Compound & Symmetry & Case & Method & Remark & Formation energy with Fermi level in mid gap [eV] \\
\hline
BiAsO4 & P21/c & interstitial Te, in the growth that favours it most & ML-r2SCAN with HSE06 band edges & further charges may be stable & 2.91 \\